Values estimated by a neural network for materials that may not exist:

an ML model of the study of adsorption in HSE06+D4 (starting from r2SCAN's structures) predicts that the (11-20) surface of RbNaHo2O4 [P-6m2] has a fluorine adsorption energy E_ads at the HSE06-D4 level of -0.23 eV.